# Learned estimates of DFT results for possibly hypothetical materials (not first-principles results)

With ML-r2SCAN+rVV10, we obtain for P-3m1 Ag2F(01-11)/R-3 BaSnF6(01-12) (remark: this method failed a lab check) an interfacial work of separation of 0.54 J m-2.
Calculations on amorphous As80Ta20 oxide with ML-r2SCAN meta-GGA (remark: a learned potential made the glass) yield a predicted energy gap including band tails of 3.34 eV.